ML-HSE predicts that hexagonal potassium scandium oxide (KSc₃O₅) in P-6m2 has an electronic permittivity of 3.60.

ML-r2SCAN and HSE06 predicts that cubic Br1 Cu3 Gd7 O13 in F-43c has an electronic permittivity of 4.30.

ML-r²SCAN predicts that ZnAl4As4Se in R3m has an electronic permittivity by r2SCAN of 7.93.

ML-HSE gives orthorhombic B1 Ba1 O4 Y1 in Pnma an electronic permittivity of 3.22.

ML-HSE gives BaAl4O7 in Pmn21 an electronic permittivity of 2.72.

ML-r²SCAN predicts that BeIn4SiSe3S4 in Pm has an electronic permittivity by r2SCAN of 7.37.

ML-HSE gives triclinic Cs1 F4 O2 Rb1 W1 in P-1 an electronic permittivity of 2.32.

ML-r²SCAN predicts that monoclinic sodium scandium titanium oxide (NaScTi₂O₆) in P2₁/m has an electronic permittivity by r2SCAN of 4.24.